Estimates, from a fitted model

For each compound: ML-estimated elastic constant C13 [GPa]; ML-estimated bulk modulus [GPa]; ML-estimated thermal conductivity [W/(cm K)]
PbGeTe0.75Sn0.25O6 63 99 0.0219
WHf2 (P63/mmc) 96 142 0.240
GeO (P6_3/mmc) 9.8 32.9 0.066